ML-HSE06 predicts that amorphous silicon yttrium aluminum oxide (Y/(Si+Y+Al) = 0.37, Al/(Si+Y+Al) = 0.22) (remark: a learned potential made the glass) has an estimated band gap (tail states included) of 5.66 eV.
ML-HSE06 predicts that amorphous lanthanum silicon tantalum oxide (Si/(La+Si+Ta) = 0.39, Ta/(La+Si+Ta) = 0.17) (remark: a learned potential made the glass) has an estimated band gap (tail states included) of 5.45 eV.
ML-HSE06 gives amorphous Sc64Mg21La10Sb5 oxide (remark: a learned potential made the glass) an estimated band gap (tail states included) of 4.83 eV.
ML-r²SCAN predicts that amorphous S84Ti11Mg5 oxide (remark: a learned potential made the glass) has an estimated band gap (tail states included) of 2.84 eV.
ML-HSE06 gives amorphous As30Si4Se46Te20 (remark: a learned potential made the glass) an estimated E_gap (excl. tail states) of 1.91 eV.
ML-HSE06 gives amorphous Si67Mg22Sr11 oxide (remark: a learned potential made the glass) an estimated band gap (tail states included) of 5.49 eV.
ML-HSE06 predicts that a-Se-Ge-Ga-Si (22 at.% Ge, 9 at.% Ga and 9 at.% Si, balance Se) (remark: a learned potential made the glass) has an estimated E_gap (excl. tail states) of 2.33 eV.
ML-r²SCAN predicts that amorphous yttrium silicon aluminum oxide (Si/(Y+Si+Al) = 0.37, Al/(Y+Si+Al) = 0.21) (remark: a learned potential made the glass) has an estimated band gap (tail states included) of 4.57 eV.
ML-r²SCAN+D3 gives a-Ge-Te-Se (32 at.% Te and 23 at.% Se, balance Ge) (remark: a learned potential made the glass) an estimated E_gap (excl. tail states) of 1.14 eV.
ML-HSE06 gives amorphous As58Te42 (remark: a learned potential made the glass) an estimated E_gap (excl. tail states) of 1.37 eV.
ML-r²SCAN predicts that amorphous Al67As33 oxynitride with 34% N (remark: a learned potential made the glass) has an estimated band gap (tail states included) of 2.78 eV.
ML-r²SCAN+D3 gives a-Se-Te-Ge (35 at.% Te and 18 at.% Ge, balance Se) (remark: a learned potential made the glass) an estimated E_gap (excl. tail states) of 1.31 eV.
ML-HSE06 gives amorphous Si58Sc27Mg15 oxide (remark: a learned potential made the glass) an estimated band gap (tail states included) of 5.60 eV.
ML-r²SCAN predicts that a-YSiScON (19.8 at.% Y, 15.5 at.% Si, 3.5 at.% Sc, 52.1 at.% O and 9.2 at.% N) (remark: a learned potential made the glass) has an estimated band gap (tail states included) of 3.71 eV.
ML-HSE06 predicts that amorphous Y38Ta36Si26 oxynitride with 18% N (remark: a learned potential made the glass) has an estimated band gap (tail states included) of 4.06 eV.
ML-r²SCAN gives amorphous As50La42Sc8 oxide (remark: a learned potential made the glass) an estimated band gap (tail states included) of 3.86 eV.
ML-HSE06 gives a-SiTaAlON (25.3 at.% Si, 8.4 at.% Ta, 2.9 at.% Al, 38 at.% O and 25.3 at.% N) (remark: a learned potential made the glass) an estimated band gap (tail states included) of 3.34 eV.
ML-HSE06 gives amorphous Ge25Te66S9 (remark: a learned potential made the glass) an estimated E_gap (excl. tail states) of 1.36 eV.
ML-r²SCAN predicts that amorphous aluminum silicon tantalum oxide (Si/(Al+Si+Ta) = 0.32, Ta/(Al+Si+Ta) = 0.04) (remark: a learned potential made the glass) has an estimated band gap (tail states included) of 4.29 eV.
ML-HSE06 predicts that amorphous Si58Ta42 oxide (remark: a learned potential made the glass) has an estimated band gap (tail states included) of 5.17 eV.
ML-r²SCAN+D3 gives a-Te-As-Si (20 at.% As and 13 at.% Si, balance Te) (remark: a learned potential made the glass) an estimated E_gap (excl. tail states) of 1.08 eV.
ML-r²SCAN predicts that amorphous Si49Ta30Al21 oxynitride with 35% N (remark: a learned potential made the glass) has an estimated band gap (tail states included) of 2.56 eV.
ML-HSE06 predicts that a-GaSbSe2 (remark: a learned potential made the glass) has an estimated E_gap (excl. tail states) of 1.92 eV.
ML-HSE06 predicts that amorphous Si48Ti46Sc6 oxynitride with 10% N (remark: a learned potential made the glass) has an estimated band gap (tail states included) of 3.59 eV.